Machine-learning estimates, not calculations

ML-predicted r2SCAN+rVV10 predicts that Y2C(0001) deposited on HfB2(0001) has a work of interfacial separation of 4.27 J m-2.